A fitted model's guesses for possibly hypothetical materials (not calculations).

BiTiTaO6 [Pna21], neutral O vacancy / ML-r²SCAN+U / total magnetic moment change ΔM upon vacancy formation: -0.001 μ_B
Sr5Ru3 [I4/mcm, No. 140], neutral missing Sr atom / ML-r2SCAN / total magnetic moment change ΔM upon vacancy formation: 0.007 μ_B
ScSb3S6 [Pnma], neutral S vacancy / ML-r²SCAN+rVV10 / total magnetic moment change ΔM upon vacancy formation: -0.001 μ_B
Ca2Rh2As [Fdd2], neutral Ca vacancy / ML-r2SCAN / total magnetic moment change ΔM upon vacancy formation: -0.001 μ_B
Tb6NiSb2Ir [P2/c], neutral Sb vacancy / ML-r²SCAN+rVV10 (remark: 4f moments left out) / total magnetic moment change ΔM upon vacancy formation: 0.003 μ_B
BaLaVMoO6 [F-43m], neutral O vacancy / ML-r2SCAN / total magnetic moment change ΔM upon vacancy formation: 0.027 μ_B
ZnHf4C3 [P63/mmc, No. 194], neutral missing Zn atom / ML-r2SCAN / total magnetic moment change ΔM upon vacancy formation: -0.002 μ_B
Pb2MgFeO6 [Fm-3m, No. 225], neutral missing O atom / ML-HSE06 / total magnetic moment change ΔM upon vacancy formation: 0.003 μ_B
Zr4CuPo4Te4 [Fm-3], neutral Po vacancy / ML-r2SCAN / total magnetic moment change ΔM upon vacancy formation: -0.001 μ_B
Al2GeSe [I-42d], neutral Al vacancy / ML-r2SCAN / total magnetic moment change ΔM upon vacancy formation: 0.631 μ_B
K7Nb8O24 [R3m, No. 160], neutral missing O atom / ML-r2SCAN / total magnetic moment change ΔM upon vacancy formation: -0.062 μ_B
GeAsPd4RuPt [R-3, No. 148], neutral missing Pt atom / ML-r2SCAN / total magnetic moment change ΔM upon vacancy formation: 0.007 μ_B
Hf13Mo3Sn16 [P-6m2], neutral Sn vacancy / ML-r2SCAN / total magnetic moment change ΔM upon vacancy formation: 0.005 μ_B
Sr2Pu2AgRuO12 [P4/mbm, No. 127], neutral missing O atom / ML-r2SCAN / total magnetic moment change ΔM upon vacancy formation: 1.488 μ_B
InMo3Re3Te8 [R3, No. 146], neutral missing Te atom / ML-r²SCAN+rVV10 / total magnetic moment change ΔM upon vacancy formation: -0.002 μ_B
Mg2Ti2O5 [P4/mmm], neutral O vacancy / ML-r2SCAN / total magnetic moment change ΔM upon vacancy formation: 0.012 μ_B